amorphous In18.2Ge16Sn2.2O63.6 was studied in ML-r²SCAN+rVV10 (remark: a learned potential made the glass), where its mass density ρ_m equals 5.82 g cm⁻³.

Within ML-r2SCAN, Pd3Cd6BaO12 (C2) is found to have an estimated bandgap energy of 0.85 eV.

Pr3GaO6 (Cmc21) was studied in ML-r²SCANh, where its low-frequency dielectric constant equals 14.1.

Within ML-r²SCAN+rVV10, Fm-3m Be2C(111) on P63/mcm Ti5Si3(10-10) (remark: this method failed a lab check) is found to have a work of separation (WoS) of 2.57 J/m².

Mn8B3As12 (Cmcm) was studied in ML-r²SCAN+rVV10, where its compression modulus equals 85 GPa.

Within ML-r²SCAN+rVV10, ZrTl6I5Br4 (C2) (remark: without LO-TO splitting) is found to have a highest-frequency Γ mode without LO–TO splitting of 187 cm⁻¹.

The (0001) surface of Cs2Li3UBi3Te10 (P-31m) was studied in ML-RPBE, where its H adsorption energy (RPBE) equals 0.50 eV.

AuYCaTe3 (Cmcm) was studied in ML-HSE06, where its estimated bandgap energy equals 1.20 eV.

Within ML-r²SCAN with HSE06's shift, amorphous K10.8Ta10Si8.9Y8.9O61.5 (remark: a learned potential made the glass; this method failed a lab check) is found to have an estimated Tauc optical gap of 5.23 eV.

The (011) facet of Mo3KCsO10 (P-1) (from the bulk band edges) was studied in ML-r2SCAN, where its VBM depth below vacuum equals 7.11 eV.

Rh(111) on ScN(001) (rock salt structure) was studied in ML-r²SCAN+rVV10 (remark: this method failed a lab check), where its interfacial cleavage energy equals 2.26 J/m².

Within ML-r2SCAN, the (101) facet of TaTi2O2N3 (Cmcm) (from the bulk band edges) is found to have a VBM depth below vacuum of 6.07 eV.

NaCl-type LiI(100) on top of orthorhombic Sr3Sn2O7(100) was studied in ML-r²SCAN+rVV10 (remark: this method failed a lab check), where its work of separation (WoS) equals 0.71 J/m².

Within ML-r2SCAN, the (010) facet of Mn19Dy2Ge9C4 (Cmc2_1) is found to have a surface energy of 1.46 J/m².

AuLaCaTe3 (Cmcm) was studied in ML-r²SCAN+rVV10, where its m_h equals 0.55 m0.

Within ML-r²SCAN+U, AlSr2O3F (P4/nmm) (remark: without LO-TO splitting) is found to have a highest-frequency Γ mode without LO–TO splitting of 707 cm⁻¹.

Na6OTe2 (Fm-3m) was studied in ML-HSE06, where its low-frequency dielectric constant equals 9.2.

Within ML-r²SCAN+rVV10 with HSE06 band edges, CuPd(110) on SrMoO4(112) (scheelite structure) is found to have an n-type Schottky barrier of 1.37 eV.

Within ML-HSE06, indium sulfoiodide (R3m) is found to have an estimated bandgap energy of 2.02 eV.

Within ML-HSE06 + SOC, the junction between Si1−xSnx (x = 0.0625) and Ge, pseudomorphic on Si0.5Ge0.5(001) (remark: this method failed a lab check) is found to have a hole barrier from Si0.9375Sn0.0625 into Ge of -0.71 eV.

Within ML-r2SCAN, Ag6BaSb6 (Immm) is found to have a plasma energy of 3.85 eV.

Within ML-r²SCAN+rVV10, monolayer MoSe2 on PtTe is found to have a work of separation without relaxation of 0.33 J/m².

Within ML-r²SCAN with HSE06 band edges, an Y3Si5/GaN(000-1) stack (remark: this method failed a lab check) is found to have an n-type Schottky barrier of 0.06 eV.

Within ML-r²SCAN+U, BWO (C2) is found to have a CBM effective mass of 1.70 m0.